Approximate values from a learned model for materials that may not exist

When RhHoB2 in Amm2, No. 38 is calculated with ML-r2SCAN, the interband part of Im ε(ω) at a photon energy of 5 eV is 7.40.
We ran ML-r2SCAN on Pd4Zr3 in R-3, No. 148 and found that its largest phonon DOS gap is 1 cm^-1.